C₆H₈N₂O₄S [P2₁/m, no. 11] by ML-r2SCAN+rVV10 → directionally averaged lattice thermal conductivity κl at room temperature for a monoisotopic composition (Peierls–Boltzmann equation, r2SCAN) 1.71 W/m-K
Li₃CrO₄Cl [P4/nmm, no. 129], (103)-oriented surface by ML-r2SCAN+rVV10 → ionization energy 6.95 eV
cubic CdTe (110)/orthorhombic PbZrO₃ (011) heterojunction by ML-r2SCAN+rVV10 with HSE06 band edges → ΔEv (film relative to the substrate) 1.48 eV
Tl₂PbPuSe₄ [C2/m, no. 12] by ML-r2SCAN+rVV10 → ΔEf -0.97 eV atom⁻¹